ScAsO4 [I41/amd], interstitial O by ML-r²SCAN with HSE06 band edges (remark: further charges may be stable) → transition level above valence band (+1/0) 1.50 eV
Ag2SiP2 [I-42d], Vac_P center by ML-HSE06 (remark: further charges may be stable) → transition level above valence band (+1/0) 0.24 eV
YScO3 [Ibca], O vacancy by ML-HSE06 (remark: further charges may be stable) → transition level above valence band (+1/0) 4.24 eV
CaIn2O4 [Fd-3m], In on Ca's site by ML-r²SCAN with HSE06 band edges (remark: further charges may be stable) → transition level above valence band (+1/0) 3.53 eV
AgLi3GeO4 [I41/a], O_i center by ML-r²SCAN with HSE06 band edges (remark: further charges may be stable) → transition level above valence band (+1/0) 0.70 eV
leiteite (ZnAs2O4), Br_O center by ML-r²SCAN+rVV10 with HSE06 band edges (remark: further charges may be stable) → transition level above valence band (+1/0) 3.15 eV
BaAgScSe3 [P21/m], Fe_Sc center by ML-r²SCAN+rVV10 with HSE06 band edges (remark: further charges may be stable) → transition level above valence band (+1/0) 0.04 eV
HoPS4 [I-4], Vac_S center by ML-DD-RSH-CAM (remark: further charges may be stable; 4f levels left out) → transition level above valence band (+1/0) 1.36 eV